Machine-learning estimates, not calculations

When P63/mmc Dy(0001) on P212121 BeO2H2(101) is calculated with estimated r2SCAN+rVV10 (remark: this method failed a lab check: work of separation), the W<sub>sep</sub> is 1.2 J m-2.